compound, space group, case, functional, remark, result
Al₂Ba₃Si₃, "Cmcm, orthorhombic", (110) slab, ML-DFT (r2SCAN), -, WF 2.2 eV
MgZnAs4S6O6, P42/mnm, (110) surface, ML-DFT (r2SCAN), -, E_vac − E_VBM 6.3 eV
melt-quenched amorphous Si₃₁.₆Ca₁₁.₁O₂₂.₉N₃₄.₃, -, -, ML-r²SCAN+rVV10, a learned potential made the glass, density 2.9 g cm⁻³
Sn₅Rh₃Li, "Pbcm, orthorhombic", (210) slab, ML-DFT (r2SCAN), -, WF 4.2 eV
"Ge/HgₓZn₁₋ₓSe (x = 0.6875) heterojunction, pseudomorphic on GaAs(001)", -, -, ML-HSE06 with spin–orbit coupling, this method failed a lab check, conduction-band offset (Hg₀.₆₈₇₅Zn₀.₃₁₂₅Se minus Ge) -1.0 eV
MgZrRhAl, F-43m, -, ML-hybrid DFT (HSE06), -, estimated band gap E_g 1.2 eV
Pm-3m Sr3BiN(100) on Fm-3m Ag(111), -, -, ML-r²SCAN+rVV10, this method failed a lab check, ideal work of separation (W_sep) 1.3 J/m^2
PbW₄Ta, "P4/nmm, tetragonal", (001) slab, ML-RPBE, -, ΔE_CO* (RPBE) -0.1 eV
post-perovskite PtCaO₃, -, -, ML-r²SCAN+U, -, m_e* 1.5 m₀
Sc₂Sr₂₉O₃₂, "R-3, rhombohedral", -, ML-hybrid DFT (HSE06), -, formation enthalpy -2.8 eV/atom
Pm-3n V3Sb(100) on Fm-3m CaF2(110), -, -, ML-r²SCAN+rVV10, this method failed a lab check, ideal work of separation (W_sep) 1.1 J/m^2
InCa₅LiK₂P₁₀, "Cm, monoclinic", -, ML-r²SCAN+rVV10, without LO-TO splitting, highest-frequency Γ mode without LO–TO splitting 469 1/cm
"TiSb₂(101) [I4/mcm]/Ta₂AlC(0001) [P6₃/mmc] junction, lattice match 2", -, -, ML-r²SCAN+rVV10, this method failed a lab check, ideal work of separation (W_sep) 3.4 J/m^2
a-SiO₂/a-HfO₂ (oxide layer: 50% La + 50% Pm), -, -, ML-DFT (r2SCAN), a learned potential made the glass; this method failed a lab check; the HfO2 is largely crystalline, gate threshold voltage shift -0.61 V
Si-terminated Ti₃SiC₂(0001) (312 MAX structure)–Ga(010) interface, -, -, ML-r²SCAN+rVV10, this method failed a lab check, separation work 2.2 J/m^2
amorphous Hf0.8Sc0.2O1.38N0.35 on monolayer MoSe2, -, -, ML-r²SCAN with hybrid band edges, a learned potential made the glass; this method failed a lab check, conduction-band offset (Hf₀.₈Sc₀.₂O₁.₃₈N₀.₃₅ minus MoSe₂) 1.8 eV
Ni₄Co₈In₃Hf₃La₁₆, "I4/mmm, tetragonal", (213) slab, ML-DFT (r2SCAN), -, surface energy γ 1.0 J/m^2
Rh₄Zn₅Si₆, "Immm, orthorhombic", (012) slab, ML-r²SCAN+rVV10, -, WF 4.6 eV
SnO(001) [P4/nmm] covered by Ga₂O₃(100) [C2/m], -, -, ML-r²SCAN+rVV10 with HSE06 band edges, -, valence-band offset (Ga₂O₃ minus SnO) -3.2 eV
KNpO₅C, "Pmn2₁, orthorhombic", "(110) slab, from the bulk band edges", ML-DFT (r2SCAN), -, E_vac − E_VBM 4.8 eV
IrSiPo, "P2₁/c, monoclinic", -, ML-HSEsol, -, estimated band gap E_g 0.9 eV
WIr–AlN(0001) interface, -, -, ML-r²SCAN with HSE06 band edges, this method failed a lab check, electron Schottky barrier 3.1 eV
amorphous Ge77Al14Y9 oxide, -, -, ML-DFT (r2SCAN), a learned potential made the glass, estimated band gap including tail states 3.7 eV
Cu2InBSe4, I-42m, "neutral Se vacancy, Se-rich", ML-r²SCAN+rVV10, -, defect formation energy 2.3 eV
interface between Ni₃Sb and amorphous HfSiO₄, -, -, ML-DFT (r2SCAN), a learned potential made the glass, unrelaxed W_ad 0.2 J/m^2
melt-quenched amorphous Si₂₄.₉Mg₁₀.₂Sc₂.₆O₅₈.₅N₃.₇, -, -, an ML model of a learned potential, -, density 2.6 g cm⁻³
Os₂FeSr₄O₁₂, "R-3m, rhombohedral", -, ML-hybrid DFT (HSE06), -, estimated band gap E_g 0.0 eV
Ir₃InNa₄S₈, "R-3m, rhombohedral", -, ML-r²SCAN and r²SCAN+rVV10, -, static dielectric constant 12
CsNaGd2Fe2H12, F-43m, -, ML-DFT (r2SCAN), -, m_e* 1.3 m₀
MgMoN2, P63/mmc, "(11-20) surface, from the bulk band edges", ML-hybrid DFT (HSE06), -, E_vac − E_VBM 3.9 eV
BiSn₄SbO, "Cmcm, orthorhombic", -, ML-r²SCAN+rVV10, -, G-modulus 19 GPa
Tl₅Li₃Na₂K₁₀I₃₀, "R3, rhombohedral", -, ML-r²SCAN+rVV10, -, hole effective mass 3.2 m₀